TlAgZn2Se4 (I-42m), (110) surface by ML-r2SCAN meta-GGA -> surface energy σ 0.34 J m⁻²